trigonal CsScW2O8 (#164) was studied in ML-DFT (r2SCAN), where its electronic contribution to the dielectric constant from r2SCAN equals 2.90.
HgBeO2 (P41212) was studied in ML-DFT (r2SCAN), where its electronic contribution to the dielectric constant from r2SCAN equals 4.82.
triclinic C11H12ClN3O (#2) was studied in ML-r2SCAN and r2SCAN+rVV10, where its high-frequency dielectric constant equals 3.01.
Within ML-DFT (r2SCAN), orthorhombic Lu6MoO12 (#51) is found to have a high-frequency dielectric constant of 4.53.